Neural-network predictions for known or invented materials (not first-principles results):

We ran ML-r2SCAN on CuV3C7 (P-1) and found that its modulus of the electron spin polarization P(EF) is 1.0 %.